Machine-learning estimates, not calculations

Compound; Space group; System; Theory; Remark; Result
sapphire (aluminum oxide); -; Mn_Al–V_Al; ML-predicted HSE06; shallow levels aren't counted; transition level above valence band (+3/+2) 0.17 eV
hafnium silicate (HfSiO4); I41/amd; C_O–F_O; estimated HSE06; shallow levels aren't counted; transition level above valence band (+1/0) 3.01 eV
alpha-tin monoxide; -; Zn_Sn–K_i; surrogate HSE06; shallow levels aren't counted; transition level above valence band (+1/0) 0.18 eV
HfZrO4; Pc; C on Zr's site next to interstitial Mn, an ordered alloy; ML-estimated HSE06; shallow levels aren't counted; transition level above valence band (-2/-3) 4.59 eV
cubic Y2O3; Ia-3; Se on O's site next to interstitial H; ML-estimated HSE06; shallow levels aren't counted; transition level above valence band (+1/-1) 3.54 eV
IGZO (InGaZnO4); P2/m; As_Ga–V_O, alloy in an ordered configuration; ML-estimated HSE06; shallow levels aren't counted; transition level above valence band (+4/+2) 1.37 eV
zinc-blende ZnS; -; Te_S–Co_i; estimated HSE06; shallow levels aren't counted; transition level above valence band (+2/+1) 0.65 eV
tetragonal SrTiO3; I4/mcm; Ga on O's site next to La on Ti's site; estimated HSE06; shallow levels aren't counted; transition level above valence band (-1/-2) 2.64 eV
ZnTe; F-43m; Lu on Zn's site next to interstitial Zn; ML-HSE06; shallow levels aren't counted; transition level above valence band (+1/-1) 2.07 eV
m-zirconium dioxide; -; Si_Zr–Be_i; surrogate HSE06; shallow levels aren't counted; transition level above valence band (+2/0) 3.95 eV
ferroelectric orthorhombic hafnia; -; Ba_Hf–F_O; ML-predicted HSE06; shallow levels aren't counted; transition level above valence band (-1/-3) 5.58 eV
zinc-blende cadmium telluride; F-43m; Ag_Cd–V_Cd; ML-predicted HSE06; shallow levels aren't counted; transition level above valence band (0/-1) 0.31 eV
h-boron nitride; -; F_N–O_N; ML-estimated HSE06; shallow levels aren't counted; transition level above valence band (0/-1) 4.2 eV
hexagonal lanthana; P-3m1; Se_O–V_La; estimated HSE06; shallow levels aren't counted; transition level above valence band (+1/-1) 2.26 eV
cubic scandia; Ia-3; Ga_Sc–Si_O; surrogate HSE06; shallow levels aren't counted; transition level above valence band (+6/+4) 1.9 eV
3C-silicon carbide; F-43m; pair made of a substitutional sulfur impurity at the carbon site and a substitutional vanadium impurity at the silicon site; ML-estimated HSE06; shallow levels aren't counted; transition level above valence band (+3/+2) 0.16 eV